{"formula": "Hf₂MgAl₃", "sg": "No. 59", "xc": "ML-r2SCAN", "Young's modulus E [GPa]": 185}